We used a machine-learned model to estimate what the named method would give for every value below; these are not calculations or measurements. Some random noise has been added.

[ML-predicted HSE06] The neutral complex binding energy for an interstitial O atom immediately neighbouring Na at an interstitial site in zinc-blende ZnSe is about 2.1 eV.
Estimated defect binding energy (pair and separate parts all uncharged, positive means bound) for Na substituting for Ti adjacent to the Li interstitial in SrTiO3 (ML-predicted HSE06): 3.5 eV.
For one Mn atom in an interstitial position next to Na on the Ga sublattice in In0.5Ga0.5As, with In and Ga in alternate (001) planes (the real alloy is mostly random), the binding energy (cost of moving the two defects far apart, all species neutral) at the ML-predicted HSE06 level of theory is 1.8 eV.
Using ML-predicted HSE06, we find that the binding energy for the nearest-neighbour configuration of a single Sn vacancy and substitutional Fe on the Sn site in SnO (remark: all defects neutral) is 0.71 eV.
We report the ML-predicted HSE06 binding energy (drop in energy from two distant neutral defects to one neutral pair) for Bi at a site normally held by F and the Ta_i defect on neighbouring sites in fluorite CaF2 as 4.8 eV.
